Estimated by a model fitted to DFT

- cadmium telluride, interstitial Br (Br(i)) diffusion, singly positive: ML-predicted r2SCAN migration barrier 0.56 eV
- zinc oxide, Te(O)–Li(i) complex: ML-estimated HSE06 pair binding energy for Fermi level in the middle of the gap (energy cost of separating the pair) 0.27 eV
- zircon-type ZrSiO4, Sc(Si)–Li(i) complex: estimated HSE06 (remark: shallow levels aren't counted) ε(0/2-) − Ev 6.1 eV
- α-quartz silica, interstitial Cr (Cr(i)) diffusion, triply positive: estimated r2SCAN migration barrier 0.51 eV
- monoclinic ordered Hf0.5Zr0.5O2 in Pc, #7, La(Hf)–Sr(Zr) complex, atomically ordered alloy: estimated HSE06 pair binding energy for neutral pair from neutral constituents (energy cost of separating the pair) 0.38 eV
- rhombohedral LaAlO3 in R-3c, Y on Al's site next to a vacancy of La: estimated HSE06 (remark: shallow levels aren't counted) ε(1+/1-) − Ev 0.53 eV
- Si2N2O in Cmc21, Ga on Si's site next to Ge on Si's site: ML-predicted HSE06 (remark: shallow levels aren't counted) ε(1-/3-) − Ev 5.83 eV
- GaP in F-43m, La migration by the vacancy mechanism, zinc-blende, on Ga's site, paired with a vacancy of Ga, charge -3: surrogate r2SCAN migration barrier 2.49 eV